These calculated values have been blurred a little, so none is exact

germanium, nearest-neighbor pair of the Ge vacancy and As at a Ge site; approximate HSE06; stabilization energy of the pair in As_Ge(+1) + v_Ge(-2) → As_Ge–v_Ge(-1): 1.03 eV
wurtzite GaN (space group P63mc), single Mn atom replacing Ga and Mg substituting for Ga side by side; approximate HSE06; binding energy for E_F pinned at the valence band's top: 1.28 eV
wurtzite ZnO, Al at a Zn site paired with an O vacancy; approximate HSE06; equilibrium binding energy at mid-gap: -0.83 eV
bixbyite In2O3, complex of the H_i defect and substitutional Zr on the In site at nearest-neighbour separation; approximate HSE06; binding energy (attraction positive) for Zr_In(+1) + H_i(+1) → Zr_In–H_i(+2): -0.34 eV
4H-SiC, S on the C sublattice paired with the C_i defect at nearest-neighbour distance; approximate HSE06 (remark: S_C–C_i(0) has rearranged away from the named sites); complex binding energy, S_C(+1) + C_i(-1) → S_C–C_i(0): 2.34 eV
HfZrO4 (space group Pc), nitrogen at an oxygen site paired with a missing oxygen atom, an ordered alloy; approximate HSE06 (remark: a level of N_O–v_O may be missing); binding energy associated with N_O(-1) + v_O(+2) → N_O–v_O(+1): 0.95 eV
β-Ga2O3, single Ca atom replacing Ga and one N atom in place of a host O atom on neighbouring sites; approximate HSE06; binding energy of the neutral pair: 0.96 eV
α-Al2O3, C on the O site paired with Zn at an Al site; approximate HSE06 (remark: C_O–Zn_Al(+3) has rearranged away from the named sites; C_O(+4) may not be converged); binding energy (positive if they attract) (C_O(+4) + Zn_Al(-1) → C_O–Zn_Al(+3)): 3.39 eV
crystalline InGaZnO4, with Ga and Zn ordered in rows, Si on Ga's site next to interstitial H; approximate HSE06; neutral complex dissociation energy: -0.56 eV
hexagonal La2O3, Ge_La-N_O pair; approximate HSE06 (remark: Ge_La–N_O(+5) may not be converged; N_O(+4) may not be converged); association energy for Ge_La(+1) + N_O(+4) → Ge_La–N_O(+5): 0.22 eV
rutile TiO2, 1NN complex of the H interstitial with Al substituting for Ti; approximate HSE06 (remark: sensitive to the host's soft mode); complex binding energy, Al_Ti(-1) + H_i(0) → Al_Ti–H_i(-1): -0.06 eV
alpha-quartz SiO2, As on Si's site next to C on O's site; approximate HSE06 (remark: As_Si–C_O can rearrange into a lower defect); pair binding energy (As_Si(0) + C_O(0) → As_Si–C_O(0)): 3.14 eV
Si-I, vacancy of Si next to interstitial Li; approximate HSE06 (remark: the atom fills the vacancy); complex binding energy with E_F at mid-gap: 0.76 eV
zinc-blende GaAs, nearest-neighbor pair of substitutional B on the Ga sublattice and a B_Ga substitution; approximate HSE06; binding energy (positive if they attract) (Fermi level at mid-gap): -0.17 eV
monoclinic HfO2 (space group P21/c), Sn atom occupying a Hf site beside Sn at a Hf site; approximate HSE06; binding energy for all-neutral constituents: 0.53 eV
zinc-blende InP, substitutional Sn on the In sublattice beside a C_P substitution; approximate HSE06; binding energy, neutral complex from neutral partners: 1.83 eV
wurtzite AlN, B_Al-Ge_Al complex; approximate HSE06; binding energy (Fermi level at the conduction band's bottom): 0.5 eV
h-BN (space group P63/mmc), first-neighbour pair formed by Be on the B sublattice and Al at a site normally held by B; approximate HSE06; binding energy (positive if they attract) (Fermi level at mid-gap): 0.29 eV
zinc-blende SiGe, nearest-neighbour configuration of substitutional P on the Si site and a vacancy left by a missing Si atom, an ordered alloy; approximate HSE06 (remark: P_Si–v_Si(+1) can rearrange into a lower defect; P_Si–v_Si can rearrange into a lower defect; P_Si(+1) can rearrange into a lower defect); fixed-charge binding energy (q = +1): 0.05 eV
β-Si3N4, H interstitial and substitutional C on the Si site on neighbouring sites; approximate HSE06; complex binding energy, C_Si(0) + H_i(+1) → C_Si–H_i(+1): 0.87 eV
molybdenite (MoS2) (space group P63/mmc), complex of N at a S site and a H atom at an interstitial site; approximate HSE06; binding energy with the Fermi level at the valence band's top: 2.48 eV
monoclinic ZrO2, Ge on Zr's site next to Hf on Zr's site; approximate HSE06; binding energy of the pair in charge state -2: 0.07 eV
rock-salt MgO, N on O's site next to a vacancy of Mg; approximate HSE06 (remark: N_O–v_Mg can rearrange into a lower defect); binding energy associated with N_O(-1) + v_Mg(-2) → N_O–v_Mg(-3): -1.39 eV
bulk 2H-WSe2, nearest-neighbour configuration of one O atom in place of a host Se atom and Ta substituting for W; approximate HSE06; pair binding energy at total charge 0: 0.47 eV